A fitted model's guesses for real and hypothetical materials (not first-principles results).

When H2In2SiS6 in Cc is calculated with ML-r²SCAN, the shear modulus is 11.5 GPa.